TlBiS2 [R-3m]; ML-r²SCAN+rVV10; ∂E<sub>g</sub>/∂p -79 meV/GPa
Ta<sub>2</sub>C(10-10) grown on Ba<sub>2</sub>ZrO<sub>4</sub>(001); ML-r²SCAN+rVV10; interface dipole 3.55 eV
Ca<sub>2</sub>Rh<sub>2</sub>AsGa [Pmc2<sub>1</sub>, no. 26]; ML-r²SCAN; stiffness matrix element C<sub>33</sub> 116 GPa
NaB<sub>3</sub>O<sub>5</sub> [P2<sub>1</sub>2<sub>1</sub>2<sub>1</sub>, no. 19]; ML-r²SCAN; mean LO phonon frequency ω<sub>LO</sub> 70.3 meV
SrAl<sub>2</sub>Sb<sub>2</sub>O<sub>7</sub> [R32, no. 155], (10-14) face, from the bulk band edges; ML-r²SCAN; conduction band minimum below the vacuum level 2.50 eV
Cs<sub>2</sub>RbBi<sub>2</sub>Br<sub>9</sub> [P321, no. 150]; ML-r²SCAN+rVV10; predicted minimum vertical gap between the valence and conduction bands 2.86 eV
Hf<sub>4</sub>Zn<sub>6</sub>In<sub>6</sub>Fe<sub>5</sub>Co<sub>2</sub> [Pmmm, no. 47]; ML-r²SCAN; 450 nm reflectance 51.5 %
Rb<sub>2</sub>Cd<sub>3</sub>Br<sub>8</sub> [C2/m, no. 12]; ML-r²SCAN+rVV10 shifted to the HSE06 gap; direct-transition absorption coefficient α(589 nm) 0.0 per μm